# ML estimates for materials that may not exist

With ML-r2SCAN with HSE06 band edges, we obtain for the interface between Ni$_3$Sn$_4$ and Ga$_2$AsSb(001) (remark: this method failed a lab check) an n-type barrier height of 0.2 eV.
Calculations on the interface between CaSi and 3C-SiC(001) with ML-r2SCAN with HSE06 band edges (remark: this method failed a lab check) yield an n-type barrier height of 0.4 eV.
With ML-r2SCAN with HSE06 band edges, we obtain for WGe2 on Si(111) (remark: this method failed a lab check) an n-type barrier height of 0.6 eV.
Calculations on the interface between WP$_2$ and H-terminated diamond(001) with ML-r2SCAN with HSE06 band edges (remark: this method failed a lab check) yield an n-type barrier height of 4.9 eV.
Calculations on the interface between NbH$_2$ and GaAs(001) with ML-r2SCAN with HSE06 band edges (remark: this method failed a lab check) yield an n-type barrier height of 0.6 eV.
With ML-r2SCAN with HSE06 band edges, we obtain for the interface between NbS and H-terminated diamond(111) (remark: this method failed a lab check) an n-type barrier height of 4.8 eV.
Calculations on the interface between PdSn and AlGaAs$_2$(001) with ML-r2SCAN with HSE06 band edges (remark: this method failed a lab check) yield an n-type barrier height of 1.0 eV.
Calculations on CuTe on AlGaN2(000-1) with ML-r2SCAN with HSE06 band edges (remark: this method failed a lab check) yield an n-type barrier height of 2.9 eV.
Calculations on the interface between Hf$_2$Pd and GaN(10$\bar{1}$0) with ML-r2SCAN with HSE06 band edges (remark: this method failed a lab check) yield an n-type barrier height of 0.6 eV.
With ML-r2SCAN with HSE06 band edges, we obtain for RhGe on GaAs(110) (remark: this method failed a lab check) an n-type barrier height of 0.7 eV.
Calculations on the interface between PdPb$_2$ and Si(111) with ML-r2SCAN with HSE06 band edges (remark: this method failed a lab check) yield an n-type barrier height of 0.7 eV.
Calculations on TiC on β-Ga2O3(-201) with ML-r2SCAN with HSE06 band edges (remark: this method failed a lab check) yield an n-type barrier height of -0.3 eV.